Machine-learning estimates, not calculations

ML-r²SCAN+rVV10 gives a film of PdGa (100) on Pt2Ge (10-10) a W_sep of 2.9 J/m².

ML-r²SCAN+rVV10 gives a film of platinum (100) on dirhodium phosphide (110) a W_sep of 3.9 J/m².

ML-r²SCAN+rVV10 gives a film of MnGa (001) on zinc tin antimonide (100) (remark: this method failed a lab check: work of separation) a W_sep of 2.1 J/m².

ML-r²SCAN+rVV10 predicts that a film of TiRu (111) on bismuth triiodide (0001) (remark: this method failed a lab check: work of separation) has a W_sep of 1.4 J/m².

ML-r²SCAN+rVV10 gives a film of β-W (100) on Ca3SnO (110) (remark: this method failed a lab check: work of separation) a W_sep of 1.8 J/m².

ML-r²SCAN+rVV10 predicts that Pm-3m LuMg(100) on Cmce BaB2Se6(001) (remark: this method failed a lab check: work of separation) has a W_sep of 4.1 J/m².

ML-r²SCAN+rVV10 predicts that a film of germanium selenide (100) on yttrium oxyfluoride (0001) has a W_sep of 0.3 J/m².

ML-r²SCAN+rVV10 gives a film of FeNi3 (111) on zinc telluride (111)A (remark: this method failed a lab check: work of separation) a W_sep of 1.6 J/m².